Q: What does ML-HSE06 give for CaPbSe2 [Fd-3m]?
A: The estimated band gap is 2.4 eV.

Q: What does ML-r2SCAN give for Ni2Mn2Ge [I4/mmm, No. 139]?
A: The phonon-limited resistivity at 300 K is 31 μΩ cm.